Estimates for ideal, clean interfaces

| crystal | theory | remark | result |
|---|---|---|---|
| wolframite InNbO4(110)/cubic C(110) | ML-r²SCAN+rVV10 | - | work of interfacial separation 1.36 J/m² |
| SrF2(111)–Pt(111) interface | ML-r²SCAN+rVV10 | this method failed a lab check: a work of adhesion's change between two substrates | work of separation (WoS) 0.58 J/m² |
| pyrite-type PdAs2(100)/tetragonal CdSiAs2(101) | ML-r²SCAN+rVV10 | this method failed a lab check: work of separation | work of interfacial separation 0.72 J/m² |
| Im-3m Na(110) on P63/mmc Ho(10-10) | ML-r²SCAN+rVV10 | - | work of interfacial separation 0.99 J/m² |
| α-V3S(110)/cubic antiperovskite Ca3PN(100) | ML-r²SCAN+rVV10 | this method failed a lab check: work of separation | work of interfacial separation 1.81 J/m² |
| P-3m1 TiS2(0001) on P-3m1 BaMg2Sb2(0001) | ML-r²SCAN+rVV10 | - | work of interfacial separation 0.72 J/m² |
| bcc V(100)/cubic ScPt3(110) | ML-r²SCAN+rVV10 | - | work of interfacial separation 5.36 J/m² |
| hexagonal WC(10-10)/hexagonal MoC(11-20) | ML-r²SCAN+rVV10 | - | work of interfacial separation 4.87 J/m² |
| fcc Au(110)/hexagonal Tc(0001) | ML-r²SCAN+rVV10 | - | work of interfacial separation 3.23 J/m² |
| tetragonal SrGa4(101)/tetragonal Ba2ZrO4(001) | ML-r²SCAN+rVV10 | this method failed a lab check: work of separation | work of interfacial separation 0.99 J/m² |
| LiCl(110)–Co(0001) interface | ML-r²SCAN+rVV10 | this method failed a lab check: a work of adhesion's change between two substrates | work of separation (WoS) 0.62 J/m² |
| WC-type MoP(0001)/C15 PrMg2(110) | ML-r²SCAN+rVV10 | - | work of interfacial separation 3.37 J/m² |
| RuAl(110) on KBr(001) (rock salt structure) | ML-r²SCAN+rVV10 | this method failed a lab check: a work of adhesion's change between two substrates | work of separation (WoS) 0.48 J/m² |
| tetragonal SrWO4(112)/scheelite-type SrZnF4(112) | ML-r²SCAN+rVV10 | - | work of interfacial separation 1.18 J/m² |
| tetragonal Ta4N5(001)/tetragonal AuI(001) | ML-r²SCAN+rVV10 | this method failed a lab check: work of separation | work of interfacial separation 0.69 J/m² |
| fcc Co(110)/fcc Ag(111) | ML-r²SCAN+rVV10 | - | work of interfacial separation 2.71 J/m² |
| Ccce AuSn4(110) on Pm-3m ThRh3(100) | ML-r²SCAN+rVV10 | - | work of interfacial separation 3.89 J/m² |
| cubic Fe(111)/CsCl-type LiTl(111) | ML-r²SCAN+rVV10 | - | work of interfacial separation 2.2 J/m² |
| P63/mmc Cr2AlC(0001) on R-3c TeO3(0001) | ML-r²SCAN+rVV10 | this method failed a lab check: work of separation | work of interfacial separation 6.62 J/m² |
| orthorhombic MoP2(010)/orthorhombic Ag3Sn(100) | ML-r²SCAN+rVV10 | - | work of interfacial separation 1.47 J/m² |
| tetragonal Nb5Si3(110)/cubic V3Sb(110) | ML-r²SCAN+rVV10 | - | work of interfacial separation 5.05 J/m² |
| antifluorite K2S(110)/monoclinic ZrSe3(001) | ML-r²SCAN+rVV10 | - | work of interfacial separation 0.35 J/m² |
| kagome CoSn(10-10)/bcc Mo(100) | ML-r²SCAN+rVV10 | - | work of interfacial separation 4.02 J/m² |
| B2 TbMg(111)/hexagonal Re(0001) | ML-r²SCAN+rVV10 | - | work of interfacial separation 3.15 J/m² |